Estimated by a model fitted to DFT

Compound	Functional	Remark	Work of separation W_sep [J/m^2]
Na(110) on C(0001) (graphite structure)	ML-predicted r2SCAN+rVV10	this method failed its lab check	0.42
P21/m MoTe2(001) on I4/mmm Th2N2Te(101)	ML-predicted r2SCAN+rVV10	this method failed a lab check: work of separation	0.57
film of LuIr2(110) on CaTi2O4(001)	ML-predicted r2SCAN+rVV10	-	2.23
film of Ti6Ge5(011) on GeSe(100)	ML-predicted r2SCAN+rVV10	this method failed a lab check: work of separation	1.94
film of PrCd(111) on FeP2(010)	ML-predicted r2SCAN+rVV10	this method failed a lab check: work of separation	2.7
film of rhombohedral BaTiO3(11-20) on KDyS2(10-14)	ML-predicted r2SCAN+rVV10	-	0.85
film of YGa2(10-11) on MnPd(101)	ML-predicted r2SCAN+rVV10	-	2.9
P63/mmc V2GaC(0001) on I41md TaP(103)	ML-predicted r2SCAN+rVV10	-	4.28